Estimates, from a fitted model

For each compound: ML-estimated Debye characteristic temperature [K]; ML-estimated melting point [K]; ML-estimated bulk modulus [GPa]; ML-estimated thermal conductivity λ [W/(m K)]
BaH1.4F0.6 = 260 1113 33.8 2.27
CeAu4Si12 = 360 1276 115 9.8
MnH4TeS2O4 = 270 615 28.0 1.16
K3Dy2I3Br6 = 130 903 14.1 0.53
RbSc3S5 = 340 1765 57 2.51
Co0.04Pt0.96Si3As2 = 390 1221 120 6.5
DyAl3Ni2 = 450 1666 116 29.9
Ce4Al21Pt10 = 330 1755 127 21.4
In2Sb (P6_3/mmc) = 130 489 43.3 24.8
CuF = 230 867 62 2.26
Rb2Ti3As3 = 220 1589 41.0 2.58
Gd3AlO6 = 420 2387 145 3.06
BaAl4As4O = 320 1739 62 2.75
Er2Hg6Ni3H18 = 220 687 49.3 4.77
Ga0.99Al0.01 = 310 331 61 48.3
Zr7Ni3B8 = 590 2205 190 23.6